Predictions of a model fitted to DFT:

crystal & space group & method & surface energy [J/m²] \\
\hline
(101) Ra$_{2}$WO$_{4}$ surface & I4/mmm, No. 139 & ML-r2SCAN & 0.75 \\